Properties predicted by machine learning for real and hypothetical materials (not simulated directly)

When manganese monosilicide (P2$_1$3, No. 198) is calculated with ML-r2SCAN, quasi-harmonic to first order, the direction-averaged linear expansion coefficient α$_L$(300 K) computed with the r2SCAN functional is 10 ppm/K.
We ran ML-r²SCAN on Cs$_2$Ta$_3$NbCu$_{10}$S$_{12}$ (P2, No. 3) (remark: without LO-TO splitting) and found that its highest phonon wavenumber at q = 0 (without LO–TO splitting) is 448 cm⁻¹.
When Na$_7$TaO$_6$(02$\bar{2}$1) surface (R3, No. 146) is calculated with ML-r²SCAN, the ionisation energy is 2.9 eV.
When Ca(SH)I (P6$_3$mc, No. 186) is calculated with ML-HSE06, the estimated band gap is 4.8 eV.